Crystal  Space group  Functional  Transverse sound speed [km/s]
Zn₃P₂Se₈  P4̄n2  ML-r2SCAN  2.00
Al(CO3)F  P-62m  ML-r2SCAN  4.54
RuAsTe  P21/c  ML-r2SCAN  3.30
RaCa₇Sc₂Co₁₀  P4/mmm  ML-r2SCAN  2.24
Pb₂NbSe₂  R3m  ML-r²SCAN+rVV10  1.41
BeSbS  Pmn2₁  ML-r²SCAN+rVV10  3.06
SrPd₄Si₃  P4/mmm  ML-r2SCAN  2.50
La₂CdAg₃SnRu₂  Cm  ML-r2SCAN  1.74